Surrogate-model predictions for possibly hypothetical materials (not first-principles results)

With ML-HSE06, we obtain for a N vacancy in C6H4KNO3 [No. 14] (remark: further charges may be stable) a trap level Et − Ev (+1/0) of 1.17 eV.

Calculations on an O self-interstitial in Bi7LaO12 [No. 15] with ML-r2SCAN with HSE06 band edges (remark: further charges may be stable) yield a trap level Et − Ev (+1/0) of 0.75 eV.